Estimated by a model fitted to DFT

Compound & Method & Remark & Interface separation energy [J m-2] \\
\hline
trigonal Ti3O(0001) on rhombohedral indium fluoride (0001) & ML-estimated r2SCAN+rVV10 & this method failed a lab check: work of separation & 5.1 \\
cubic YbPd(110) on orthorhombic nickel diantimonide (101) & ML-estimated r2SCAN+rVV10 & - & 1.9 \\